All values below are estimates from a machine-learned model of what the named method would give, not calculations or measurements. Some random noise has been added.

For the association energy for neutral pair from neutral constituents (energy released on pairing) for the Cu_Ge–F_Si center in zincblende GeSi (ordered alloy structure), the ML-predicted HSE06 value is about 2.17 eV.
ML-predicted HSE06 predicts the binding energy Eb for neutral pair from neutral constituents (energy released on pairing) for an interstitial Ru atom adjacent to a substitutional F impurity in silicon to be 3.1 eV.
The film-substrate work of separation (including relaxation, with the impurity remaining on the surface where it is more stable) for W (110) on Pd2Si (0001) with N at a dose of 5.5e14 cm^-2 where the two meet (remark: not checked against measurements), according to ML-predicted r2SCAN, is about 2.1 J/m2.
Evaluating the film-substrate work of separation (including relaxation, with the impurity remaining on the surface where it is more stable) for Au (001) in contact with Pd2Si (11-21) across an interface containing an amount of S equivalent to 0.33 ML (remark: this method has passed no lab check, and failed one on pairs that react) with ML-predicted r2SCAN+rVV10 gives 1.14 J/m2.
The predicted incremental binding energy (separate cluster and interstitial minus the combined complex, all neutral) for the defect in diamond cubic silicon (Fd-3m, #227) made by adding an extra Ti atom between lattice sites to a cluster of two Ga substituted next to a vacancy, using ML-predicted HSE06, is 2.2 eV.
Entry for a nearest-neighbor Br(Te)–Si(Te) pair in cubic zinc telluride: ML-predicted HSE06 binding energy Eb for neutral pair from neutral constituents (isolated defects minus complex) = 2.1 eV.
The ML-predicted HSE06 number for the pairing energy for neutral pair from neutral constituents (isolated defects minus complex) of a N–Se defect pair (N_O–Se_O) in bixbyite indium oxide is 1.0 eV.
